Estimated by a model fitted to DFT

compound	space group	case	theory	remark	result
monoclinic HfO2	-	1NN complex of substitutional Ti on the Hf site with substitutional W on the Hf site	estimated HSE06	-	binding energy with pair and constituents neutral 0.12 eV
sinoite (Si2N2O)	-	Li_i interstitial beside a Li_i interstitial	estimated HSE06	-	binding energy (positive if they attract) (between neutral defects) 3.29 eV
β-Ga2O3	-	nearest-neighbor pair of an In atom occupying a Ga site and a Ga atom occupying an O site	estimated HSE06	-	binding energy (positive if they attract) (Ga_O(+3) + In_Ga(0) → Ga_O–In_Ga(+3)) 0.2 eV
4H-SiC	-	substitutional magnesium on the silicon sublattice paired with a niobium atom occupying a silicon site	ML-HSE06	shallow levels aren't counted	ε(0/-1) above the valence band maximum 0.67 eV
bulk 2H-MoS2	-	Y on the Mo site beside substitutional Ta on the Mo sublattice	surrogate HSE06	-	energy lowering upon pairing, Ta_Mo(-1) + Y_Mo(-2) → Ta_Mo–Y_Mo(-3) -0.87 eV
Ag	-	Br_Ag-V_Ag pair, fcc	ML-predicted r2SCAN	-	long-range migration barrier 0.57 eV
bixbyite Y2O3	-	one Cl atom in place of a host O atom directly beside an extra F atom between lattice sites	estimated HSE06	-	binding energy (positive if they attract) (Cl_O(0) + F_i(-1) → Cl_O–F_i(-1)) 0.49 eV
ZnTe	-	Br interstitial in charge state -1, zinc-blende	ML-estimated r2SCAN	-	activation energy for migration 1.09 eV
SiGe	-	interstitial Co atom, q = 0, ordered zinc-blende	ML-estimated r2SCAN	-	energy barrier for diffusion (excluding formation) 0.42 eV
α-quartz SiO2	-	Sn_Si-Be_i complex	ML-predicted HSE06	-	energy gain upon Sn_Si(0) + Be_i(+1) → Sn_Si–Be_i(+1) 2.49 eV
bixbyite In2O3	-	Lu(In) diffusing via V(In) carrying total charge -3	surrogate r2SCAN	-	kinetic barrier to long-range diffusion 2.53 eV
cuprite Cu2O	-	C atom at an interstitial site in the -2 charge state	ML-predicted r2SCAN	-	kinetic barrier to long-range diffusion 1.23 eV
silicon	-	nearest-neighbour configuration of the Li_i defect and O substituting for Si	ML-HSE06	shallow levels aren't counted	transition level above valence band (0/-1) 1.03 eV
crystalline InGaZnO4, with Ga and Zn ordered in rows	-	Fe interstitial immediately neighbouring the O_Ga substitutional defect	ML-estimated HSE06	-	binding energy (attraction positive) for O_Ga(-1) + Fe_i(0) → O_Ga–Fe_i(-1) 2.33 eV
zinc-blende ZnSe	-	Sb atom at an interstitial site carrying total charge +1	ML-predicted r2SCAN	-	energy barrier for diffusion (excluding formation) 0.61 eV
TiO2	I41/amd	interstitial Bi, q = +3, anatase	ML-estimated r2SCAN	-	migration barrier 1.45 eV